# Values estimated by a neural network for real and hypothetical materials (not first-principles results)

With ML-DFT-r2SCAN, we obtain for Ga2 S6 Sr3 (No. 15) a VB1–VB2 splitting of 0.07 eV.
Calculations on Ba5 H5 I1 O3 S1 Zn1 (No. 100) with ML-r2SCAN+rVV10 yield a VB1–VB2 splitting of 0.00 eV.
Calculations on cesium uranate (Cs<sub>2</sub>UO<sub>4</sub>) (No. 2) with ML-DFT-r2SCAN yield a VB1–VB2 splitting of 0.20 eV.
With ML-r2SCAN+rVV10, we obtain for F16 Hf1 Sn6 (No. 15) a VB1–VB2 splitting of 0.00 eV.
Calculations on CsRbSnSeS2 (C2/m) with ML-r2SCAN+rVV10 yield a VB1–VB2 splitting of 0.02 eV.
Calculations on H10 O8 Te1 (No. 114) with ML-r2SCAN+rVV10 yield a VB1–VB2 splitting of 0.00 eV.
With ML-r2SCAN+rVV10, we obtain for RbCuRhBr3 (C2) a VB1–VB2 splitting of 0.10 eV.
With ML-r2SCAN+rVV10, we obtain for As1 Ba4 I2 N1 (No. 155) a VB1–VB2 splitting of 0.00 eV.
With ML-r2SCAN+rVV10, we obtain for B1 Cs3 Se3 (No. 14) a VB1–VB2 splitting of 0.00 eV.
Calculations on As1 H3 La2 (No. 164) with ML-DFT-r2SCAN yield a VB1–VB2 splitting of 0.06 eV.
Calculations on Na6Lu8Ge2PtO24 (P-1) with ML-DFT-r2SCAN yield a VB1–VB2 splitting of 0.03 eV.
Calculations on barium orthogermanate (Ba<sub>2</sub>GeO<sub>4</sub>) (No. 14) with ML-DFT-r2SCAN yield a VB1–VB2 splitting of 0.00 eV.
Calculations on H6 Hg10 O4 P2 S1 (No. 2) with ML-r2SCAN+rVV10 yield a VB1–VB2 splitting of 0.36 eV.
With ML-r2SCAN+rVV10, we obtain for FePtSb6 (C2/m) a VB1–VB2 splitting of 0.55 eV.
With ML-r2SCAN+rVV10, we obtain for AgGe12N2H8I (C2) a VB1–VB2 splitting of 0.10 eV.
With ML-r2SCAN+rVV10, we obtain for C9H14KI3O5 (P-1) a VB1–VB2 splitting of 0.02 eV.
With ML-DFT-r2SCAN, we obtain for KLaMo2O8 (P-3m1) a VB1–VB2 splitting of 0.00 eV.
Calculations on NH4HPO3F (P-1) with ML-r2SCAN+rVV10 yield a VB1–VB2 splitting of 0.01 eV.
With ML-r2SCAN+rVV10, we obtain for C3H9SeLa (P21/m) a VB1–VB2 splitting of 0.00 eV.
With ML-r2SCAN+rVV10, we obtain for Cl9 Tl5 (No. 167) a VB1–VB2 splitting of 0.00 eV.
Calculations on Bi1 S3 Sc1 (No. 11) with ML-r2SCAN+rVV10 yield a VB1–VB2 splitting of 0.38 eV.
With ML-r2SCAN+rVV10, we obtain for Al2 Te5 (No. 87) a VB1–VB2 splitting of 0.18 eV.
With ML-DFT-r2SCAN, we obtain for Ba6 Bi3 Fe1 Ga4 O30 Ti6 (No. 1) a VB1–VB2 splitting of 0.04 eV.
With ML-r2SCAN+rVV10, we obtain for C10H8N6 (P21) a VB1–VB2 splitting of 0.00 eV.